{"formula": "Na3Sr3Mg3GaAs6", "sg": "P312", "xc": "ML-r2SCAN+rVV10 shifted to the HSE06 gap", "n_o(589 nm)": 3.31}
{"formula": "La2O4Sr", "sg": "I-42d", "xc": "ML-r2SCAN shifted to the HSE06 gap", "n_o(589 nm)": 2.05}
{"formula": "CaMgGe", "sg": "P4/nmm", "xc": "ML-r2SCAN shifted to the HSE06 gap", "n_o(589 nm)": 5.27}
{"formula": "NaInCdF6", "sg": "P-31c", "xc": "ML-r2SCAN shifted to the HSE06 gap", "n_o(589 nm)": 1.47}
{"formula": "Cs2LiNp3O12", "sg": "R-3m", "xc": "ML-r2SCAN shifted to the HSE06 gap + SOC", "n_o(589 nm)": 2.26}
{"formula": "HgPdCl6", "sg": "P-31c", "xc": "ML-r2SCAN+rVV10 shifted to the HSE06 gap", "n_o(589 nm)": 2.61}
{"formula": "HoK3O7Si2", "sg": "P63/mcm", "xc": "ML-r2SCAN shifted to the HSE06 gap", "n_o(589 nm)": 1.62}
{"formula": "MgNb4O18Sr6", "sg": "P3", "xc": "ML-r2SCAN+U shifted to the HSE06 gap", "n_o(589 nm)": 2.05}
{"formula": "Cs2K2P2Zn", "sg": "R-3m", "xc": "ML-r2SCAN+rVV10 shifted to the HSE06 gap", "n_o(589 nm)": 2.36}
{"formula": "Rb3Hg2PaO6", "sg": "P-3m1", "xc": "ML-r2SCAN shifted to the HSE06 gap", "n_o(589 nm)": 1.91}
{"formula": "GeFeTi(PO4)3", "sg": "R3c", "xc": "ML-r2SCAN+U shifted to the HSE06 gap", "n_o(589 nm)": 1.79}
{"formula": "FrAg2VO4", "sg": "I-42m", "xc": "ML-r2SCAN shifted to the HSE06 gap", "n_o(589 nm)": 2.13}
{"formula": "F6Li2Np", "sg": "P-31m", "xc": "ML-r2SCAN shifted to the HSE06 gap", "n_o(589 nm)": 1.54}
{"formula": "Li2NaS4V", "sg": "I-42m", "xc": "ML-r2SCAN+rVV10 shifted to the HSE06 gap", "n_o(589 nm)": 2.58}
{"formula": "tetragonal double perovskite GaO6SbSr2", "xc": "ML-r2SCAN+U shifted to the HSE06 gap", "n_o(589 nm)": 1.99}
{"formula": "TlFeMo2O8", "sg": "I41/amd", "xc": "ML-r2SCAN+U shifted to the HSE06 gap", "n_o(589 nm)": 2.12}
{"formula": "B12F12U", "sg": "P31c", "xc": "ML-r2SCAN shifted to the HSE06 gap", "n_o(589 nm)": 1.90}
{"formula": "Ag2MgSe4Sn", "sg": "I-4", "xc": "ML-r2SCAN+rVV10 shifted to the HSE06 gap", "n_o(589 nm)": 2.97}
{"formula": "Mn2Ga4SnGeBr6O6", "sg": "R3", "xc": "ML-r2SCAN+U shifted to the HSE06 gap", "n_o(589 nm)": 2.02}
{"formula": "MgO2Ra", "sg": "P3121", "xc": "ML-r2SCAN shifted to the HSE06 gap", "n_o(589 nm)": 1.86}
{"formula": "BiSSe2Y", "sg": "P4/nmm", "xc": "ML-r2SCAN shifted to the HSE06 gap + SOC", "n_o(589 nm)": 3.62}
{"formula": "Ca5Mg4O21Tm8", "sg": "I4/m", "xc": "ML-r2SCAN shifted to the HSE06 gap", "n_o(589 nm)": 1.90}
{"formula": "Al4Cs4Si19", "sg": "P4/ncc", "xc": "ML-r2SCAN shifted to the HSE06 gap", "n_o(589 nm)": 4.42}
{"formula": "B4In3O12Tl", "sg": "R32", "xc": "ML-r2SCAN shifted to the HSE06 gap", "n_o(589 nm)": 1.93}